# A fitted model's guesses for materials that may not exist (not calculations)

ML-r²SCAN gives cubic TcHfPb$_2$O$_6$ (Fm$\bar{3}$m) a predicted band gap of 1.09 eV.
ML-r²SCAN gives a dilute P impurity in Al a heat of solution from its element of 0.69 eV.
ML-HSE06 predicts that CsPuCrCuO8 (P21) has a predicted band gap of 2.64 eV.
ML-DD-r2SCANH with spin-orbit coupling gives orthorhombic Re$_3$LuCs$_6$N$_{10}$ (Cmcm) a predicted band gap of 3.35 eV.
ML-r2SCAN+rVV10 with HSE06 band edges predicts that Fm-3m Au(111) on Fm-3m K2SnCl6(111) (remark: this method failed a lab check) has an electron barrier of 0.63 eV.
ML-r2SCAN with hybrid band edges gives the Si$_{0.9}$Mg$_{0.1}$O$_{1.9}$/SiGe interface (remark: a learned potential made the glass; this method failed a lab check) an electron barrier of 3.44 eV.
ML-r²SCAN predicts that trigonal IrRuNaO$_6$ (P$\bar{3}$1c) has a formation energy of -1.04 eV per atom.
ML-r²SCAN predicts that a (100) slab of orthorhombic Li$_2$GeSeS$_2$ (Cmc2$_1$) (from the bulk band edges) has an ionization potential of 5.98 eV.